Task: estimate the ML-r2SCAN+rVV10 with HSE06 band edges result for Au(001) on Ta2O5(111) (B-type pentoxide structure).
Answer: electron injection barrier 1.5 eV

Task: estimate the ML-r2SCAN meta-GGA result for Nb5Si3 on InAlAs2(110).
Answer: γ_int 1.3 J/m2

Q: What does ML-r2SCAN with HSE06's shift give for amorphous Ti60Hf40 oxide (remark: a learned potential made the glass; this method failed a lab check)?
A: The estimated band gap energy by the Tauc method is 4.1 eV.

Q: What does ML-r2SCAN meta-GGA give for NbPt2/Si(110)?
A: The γ_int is -0.1 J/m2.

Task: estimate the ML-r2SCAN meta-GGA result for the (11-20) InGe8P surface [R3m].
Answer: IP 4.8 eV

Task: estimate the ML-r2SCAN+rVV10 with HSE06 band edges result for cubic Na2O(111) deposited on tetragonal CuInS2(110).
Answer: VBM of Na2O relative to CuInS2 -0.5 eV

Task: estimate the ML-DFT (PBEsol) result for CaHfN2 [P4/nmm].
Answer: B_0 129 GPa

Q: What does ML-r2SCAN meta-GGA give for NbNi3 [Pm-3n]?
A: The E_form is -0.2 eV/atom.